Estimates for ideal, clean interfaces

{"formula": "Nb2Se9(001) with a Nb3Ge(100) overlayer", "xc": "surrogate r²SCAN+rVV10", "remark": "this method failed a lab check: work of separation", "work of separation [J/m²]": 3.11}
{"formula": "Ge2ON2(110) with a SiGe(110) overlayer", "xc": "surrogate r²SCAN+rVV10", "work of separation [J/m²]": 1.99}